Surrogate-model predictions

formula; theory; remark; ideal work of separation [J m⁻²]
MgCl₂(0001) with a Tl(10-11) overlayer; estimated r²SCAN+rVV10; this method failed a lab check: work of separation; 0.2
I-42d ZnSnAs2(110) on F-43m CdTe(110); estimated r²SCAN+rVV10; -; 0.4
ZnF₂(101) with a LaSb(100) overlayer; estimated r²SCAN+rVV10; this method failed a lab check: work of separation; 1.2
MgCN₂(01-12) with a Zr₂Ni(101) overlayer; estimated r²SCAN+rVV10; this method failed a lab check: work of separation; 1.1
Mo(110) with a FeAl₃Si₂(001) overlayer; estimated r²SCAN+rVV10; -; 4.3
OsB₂(210)/Al₃Sc(111) interface; estimated r²SCAN+rVV10; this method has passed no lab check, and failed one on pairs that react; 3
Zr₂InN(0001) with an YB₆(111) overlayer; estimated r²SCAN+rVV10; -; 3.5
Er(10-10) with a TiGa₃(001) overlayer; estimated r²SCAN+rVV10; -; 3.1
CuAu(101) with a HfB₂(10-11) overlayer; estimated r²SCAN+rVV10; -; 2.9
PdAs₂(110) with a Pd₃Te₂(010) overlayer; estimated r²SCAN+rVV10; -; 1.6
Cu₂ZnSiTe₄(001) with a CoSi(100) overlayer; estimated r²SCAN+rVV10; this method failed a lab check: work of separation; 1.6
RuO₂(110) with a ThSe(100) overlayer; estimated r²SCAN+rVV10; -; 4.2
Na₂PtO₂(011) with a V₃B₄(001) overlayer; estimated r²SCAN+rVV10; this method failed a lab check: work of separation; 1.3
Pt(111) on Ti2N(110) (anti-rutile structure); estimated r²SCAN+rVV10; this method has passed no lab check, and failed one on pairs that react; 4.9
Pm-3m RuAl(111) on R-3 ScCl3(0001); estimated r²SCAN+rVV10; this method failed a lab check: work of separation; 0.6
Os(10-11) with a Hf₂Ge(112) overlayer; estimated r²SCAN+rVV10; -; 4.9
AgCuS(010) with a CdCN₂(01-12) overlayer; estimated r²SCAN+rVV10; -; 0.4
Fm-3m Ni(110) on Cmcm Hf3AlN(001); estimated r²SCAN+rVV10; -; 4.5
I-42m Zr3GeO8(001) on P-3m1 HfSe2(0001); estimated r²SCAN+rVV10; -; 0.3
Sc₂S₃(001) with a hexagonal C(0001) overlayer; estimated r²SCAN+rVV10; this method failed a lab check: work of separation; 0.3
TiRe(111) with an Al(100) overlayer; estimated r²SCAN+rVV10; -; 4.9
SiS₂(100) with a DyH₂(111) overlayer; estimated r²SCAN+rVV10; this method failed a lab check: work of separation; 0.4
Pm-3n W(110) on Pnma ScAlO3(001); estimated r²SCAN+rVV10; this method failed a lab check: work of separation; 2.5
YZn(110) with a Ta₅Si₃(110) overlayer; estimated r²SCAN+rVV10; -; 3.3